# Output of a DFT surrogate for real and hypothetical materials (not calculations)

| Formula | Space group | Theory | Imaginary dielectric function ε_2 (interband only) at 5 eV |
|---|---|---|---|
| La2Mg12Al2Co6Ag7 | No. 51 | ML-r2SCAN meta-GGA | 4.32 |
| SrNi3 intermetallic | No. 166 | ML-r2SCAN meta-GGA | 4.51 |
| V7Ir intermetallic | No. 123 | ML-r2SCAN meta-GGA | 10.2 |
| Y5Zn2Ga intermetallic | No. 140 | ML-r2SCAN meta-GGA | 6.17 |
| MgScCd4Ag4 | P321 | ML-r2SCAN meta-GGA | 3.26 |
| In4SbS3 | I4/mmm | ML-r2SCAN meta-GGA | 7.14 |
| lithium tantalum nitride LiTa2N3 | No. 12 | ML-r2SCAN meta-GGA | 5.24 |
| AgMg12 | I4/mmm | ML-r2SCAN meta-GGA | 0.638 |
| Al3Zn4Ga2Sn12 | R-3m | ML-r2SCAN meta-GGA | 2.72 |
| Hf3In2BiAu9 intermetallic | No. 38 | ML-r2SCAN meta-GGA | 7.95 |
| Sc3GaRu4 intermetallic | No. 166 | ML-r2SCAN meta-GGA | 13.7 |
| ScPd5Sn2 intermetallic | No. 139 | ML-r2SCAN meta-GGA | 8.02 |
| Hf2Ir3Ag3 intermetallic | No. 155 | ML-r2SCAN meta-GGA | 10.7 |
| ZrIrAu2 | P4/mmm | ML-r2SCAN meta-GGA | 9.9 |
| magnesium zinc boride Mg4Zn2B | No. 166 | ML-r2SCAN meta-GGA | 1.97 |
| Sc6CuAu intermetallic | No. 200 | ML-r2SCAN meta-GGA | 6.07 |
| Y2RuAl8 intermetallic | No. 123 | ML-r2SCAN meta-GGA | 9.6 |
| Sr3MoTe5 | Amm2 | ML-r2SCAN meta-GGA | 7.11 |
| LaY3Au2 intermetallic | No. 148 | ML-r2SCAN meta-GGA | 5.80 |
| Ni8ZnBi2 intermetallic | No. 12 | ML-r2SCAN meta-GGA | 7.98 |
| CsThSc2GePt | No. 148 | ML-r2SCAN meta-GGA | 6.53 |
| Zn2Au2Sn intermetallic | No. 127 | ML-r2SCAN meta-GGA | 3.28 |
| iridium chromium gallium boride Ir2CrGaB | No. 123 | ML-r2SCAN meta-GGA | 11.1 |
| NbCo4Zn intermetallic | No. 216 | ML-r2SCAN meta-GGA | 9.3 |
| Mg3RhGa2 | C2/c | ML-r2SCAN meta-GGA | 6.05 |
| ZrSc5AlIr2Pd12 | No. 13 | ML-r2SCAN meta-GGA | 9.9 |
| titanium gallium nitride Ti2Ga2N | No. 166 | ML-r2SCAN meta-GGA | 10.6 |
| palladium gold boride Pd4AuB | No. 82 | ML-r2SCAN meta-GGA | 5.81 |
| cobalt copper antimonide CoCu5Sb | No. 123 | ML-r2SCAN meta-GGA | 6.71 |
| lanthanum nickel germanide LaNi2Ge2 | No. 129 | ML-r2SCAN meta-GGA | 9.3 |
| Cu3TiTe2S2 | No. 35 | ML-r2SCAN meta-GGA | 6.35 |
| La6Co2ON | No. 225 | ML-r²SCAN+rVV10 | 5.38 |